These calculated values have been blurred a little, so none is exact

approximate r2SCAN predicts that P migration by the vacancy mechanism in SiC (F-43m) (3C, on Si's site, paired with a vacancy of Si, charge +1) (remark: In r2SCAN the search met a form with two or more host atoms on other elements' sites, 3.4 eV under the path's top; The program warned of excitonic_instability at the lowest form or on the highest hop, so an electronic state may not be the lowest; At the highest saddle the closed shell isn't the lowest electronic state; If the spin changes on the way, to 2 unpaired electrons, the barrier in r2SCAN could be as low as 5.68 eV; If the spin changes on the way, to 2 unpaired electrons, the barrier in HSE06 could be as low as 6.40 eV) has a kinetic barrier to long-range diffusion (in all three dimensions) of 6.75 eV.
approximate HSE06 gives a complex of a H atom at an interstitial site and a H interstitial in alpha-Al2O3 (remark: a lower state of H_i–H_i(+3) may be missing) an energy gain upon H_i(+1) + H_i(+1) + h⁺ → H_i–H_i(+3) of 0.6 eV.
approximate r2SCAN predicts that the -3 state of In_Al–V_Al pair in AlN (wurtzite) has an energy barrier for diffusion (excluding formation) (within the (0 0 1) plane) of 2.99 eV.
approximate HSE06 predicts that a single H interstitial immediately neighbouring S substituting for O in alpha-quartz SiO2 (P3221) (remark: the host may rearrange around S_O–H_i(+2)) has a defect-pair binding energy for S_O(+1) + H_i(+1) → S_O–H_i(+2) of -1.23 eV.
approximate HSE06 gives Si on Hf's site next to Sr on Hf's site in baddeleyite-type HfO2 a complex binding energy, Si_Hf(0) + Sr_Hf(-2) → Si_Hf–Sr_Hf(-2) of 0.73 eV.
approximate HSE06 gives F on O's site next to Ge on Zr's site in monoclinic ZrO2 (P21/c) a binding energy (positive if they attract) (between neutral defects) of 1.73 eV.
approximate r2SCAN gives vanadium migration by the interstitial mechanism in WSe2 (P63/mmc) (bulk 2H, charge +2, unpaired electrons: 3) (remark: r2SCAN's barrier changed by -0.15 eV from the smaller supercell to the larger, so it may not be converged in the cell's size; In r2SCAN, at the lowest form or the saddle, the supercell's whole layers have slid past each other by 0.3 Å, which one atom in a real crystal can't cause, so the real barrier may differ) an E_mig within the (0 0 1) plane of 1.28 eV.
approximate r2SCAN gives interstitially diffusing Co in charge state +3 in SrTiO3 (tetragonal, unpaired electrons: 2) (remark: If the spin changes on the way, to 4 unpaired electrons, the barrier in HSE06 could be as low as 1.76 eV) a kinetic barrier to long-range diffusion (in all three dimensions) of 1.66 eV.
approximate HSE06 gives the Au_Si-Sn_Si pair in silicon a binding energy (positive if they attract) (Au_Si(-1) + Sn_Si(0) → Au_Si–Sn_Si(-1)) of 0.55 eV.
approximate HSE06 gives a nearest-neighbor pair of Hf at an Y site and Hf substituting for Y in bixbyite Y2O3 a E_B (neutral) of 0.21 eV.
approximate HSE06 gives Cu on the Ga site beside substitutional As on the Ga sublattice in zinc-blende GaAs (F-43m) a transition level above valence band (+1/0) of 0.05 eV.
approximate HSE06 predicts that a Ga_Hf substitution next to Mg at a Hf site in Hf0.5Zr0.5O2 in hafnia's polar orthorhombic form, with Hf and Zr in alternate (001) planes (remark: some electrons of Ga_Hf–Mg_Hf(-5) may be the host's own; Ga_Hf–Mg_Hf(-5) may not be converged; the host may rearrange around Ga_Hf–Mg_Hf(-5)) has a -3/-5 transition level relative to the CBM (downward) of -0.19 eV.
approximate r2SCAN gives interstitial B in the +1 charge state in CdTe (zinc-blende) a migration barrier (in all three dimensions) of 0.58 eV.
approximate r2SCAN predicts that Sn-site Ga with an adjacent Sn vacancy in the -5 charge state in SnO2 (P42/mnm) (rutile) (remark: r2SCAN's barrier changed by -0.32 eV from the smaller supercell to the larger, so it may not be converged in the cell's size; The guest and the vacancy have formal charges of one sign, so they may repel, and be kept together only by the definition) has a hopping barrier for long-range diffusion (along [0 0 1]) of 1.87 eV.
approximate HSE06 predicts that the In vacancy next to interstitial H in InGaZnO4 (P2/m) (an ordered alloy) (remark: the host may rearrange around v_In–H_i(+1); the host may rearrange around v_In(0)) has a binding energy (attraction positive) for v_In(0) + H_i(+1) → v_In–H_i(+1) of 1.68 eV.
approximate HSE06 predicts that a complex of S occupying one O site and the Ga interstitial at nearest-neighbour separation in β-Ga2O3 (remark: S_O–Ga_i(+3) may not be converged) has an energy lowering upon pairing, S_O(0) + Ga_i(+3) → S_O–Ga_i(+3) of 0.17 eV.
approximate HSE06 gives Y on Zr's site in zircon, ZrSiO4 a ε(0/-1) above the valence band maximum of 0.38 eV.
approximate r2SCAN predicts that the Pd_Ru–V_Ru complex in hcp Ru has a migration enthalpy (in all three dimensions) of 2.2 eV.
approximate HSE06 predicts that a complex of phosphorus at a silicon site and a silicon vacancy in beta-Si3N4 (remark: the host may rearrange around P_Si–v_Si(-2); P_Si–v_Si can rearrange into a lower defect) has a E(-2/-3) − E_VBM of 2.47 eV.
approximate HSE06 predicts that N occupying one O site and Hf occupying one Al site on neighbouring sites in rhombohedral LaAlO3 (remark: Hf_Al–N_O(+5) is lower with its parts further apart; Hf_Al–N_O(+5) may not be converged; Hf_Al–N_O(+4) has rearranged away from the named sites; Hf_Al–N_O(+4) may not be converged) has a ε(+5/+4) above the valence band maximum of 0.01 eV.
approximate HSE06 predicts that the C_O–V_O complex, q = 0 in ZnO (P63mc) (wurtzite) has a rate-limiting migration barrier (in all three dimensions) of 1.78 eV.
approximate HSE06 predicts that C substituting for N directly beside C occupying one N site in Si2N2O (Cmc21) has a depth of the -1/-2 level below the CBM of 2.75 eV.
approximate HSE06 predicts that Cd at a Ga site next to In substituting for Ga in wurtzite GaN (P63mc) has an energy gain upon Cd_Ga(-1) + In_Ga(0) → Cd_Ga–In_Ga(-1) of 0.03 eV.
approximate HSE06 gives sulfur replacing a phosphorus atom paired with selenium substituting for phosphorus in zinc-blende InP an association energy for S_P(+1) + Se_P(+1) → S_P–Se_P(+2) of -0.32 eV.
approximate HSE06 predicts that a nearest-neighbor pair of boron on the magnesium site and boron substituting for magnesium in rock-salt MgO has a pair binding energy for a Fermi level at the valence band's top of 0.49 eV.
approximate HSE06 predicts that the oxygen vacancy beside chlorine on the oxygen site in Cu2O (Pn-3m) has a fixed-charge binding energy (q = +1) of 0.52 eV.
approximate HSE06 gives a nearest-neighbor pair of a chlorine atom occupying a tellurium site and substitutional aluminum on the zinc sublattice in cubic ZnTe (remark: the host may rearrange around Al_Zn–Cl_Te(0); Al_Zn–Cl_Te can rearrange into a lower defect; the host may rearrange around Cl_Te(-1)) a defect-pair binding energy for Al_Zn(+1) + Cl_Te(-1) → Al_Zn–Cl_Te(0) of 0.61 eV.
approximate HSE06 gives As in place of one B atom next to As substituting for B in zinc-blende BAs a binding energy for all-neutral constituents of 0.54 eV.
approximate r2SCAN predicts that interstitial N atoms with charge -3 in HfSiO4 (zircon-type) has a diffusion barrier (along [0 1 0]) of 1.71 eV.
approximate r2SCAN gives Br(i) in charge state +1 in BN (P63/mmc) (hexagonal) a migration barrier (within the (0 0 1) plane) of 0.19 eV.
approximate HSE06 predicts that the first-neighbour pair formed by the Zr-on-In substitution and a single O vacancy in bixbyite In2O3 has a +3/+2 transition level relative to the CBM (downward) of 0.24 eV.
approximate HSE06 predicts that a complex of gallium substituting for antimony and the antimony vacancy in zinc-blende GaSb (remark: Ga_Sb–v_Sb(-3) can rearrange into a lower defect; the host may rearrange around Ga_Sb–v_Sb(-3); Ga_Sb–v_Sb can rearrange into a lower defect; v_Sb(-1) can rearrange into a lower defect; v_Sb can rearrange into a lower defect) has a stabilization energy of the pair in Ga_Sb(-2) + v_Sb(-1) → Ga_Sb–v_Sb(-3) of 0.16 eV.